Surrogate-model predictions

cubic LaPt2(110) on tetragonal TiH2(101) by ML-estimated r²SCAN+rVV10 -> separation work 2.29 J/m²
rhombohedral Sb2Te3(0001) on rhombohedral KPrO2(0001) by ML-estimated r²SCAN+rVV10 -> separation work 0.35 J/m²
cubic MgAl2O4(100) on cubic NaBr(110) by ML-estimated r²SCAN+rVV10 -> separation work 0.83 J/m²
hexagonal Be(0001) on orthorhombic Ru5Si3(010) by ML-estimated r²SCAN+rVV10 -> separation work 3.82 J/m²